# Machine-learning estimates for possibly hypothetical materials

* Cs5CaPd9Se12 [Cmme]: ML-r²SCAN cohesive energy per atom 3.55 eV/atom
* tetragonal Pd4MgLa2Sb3 [P-4m2]: ML-r²SCAN interband part of Im ε(ω) at a photon energy of 1 eV 21.6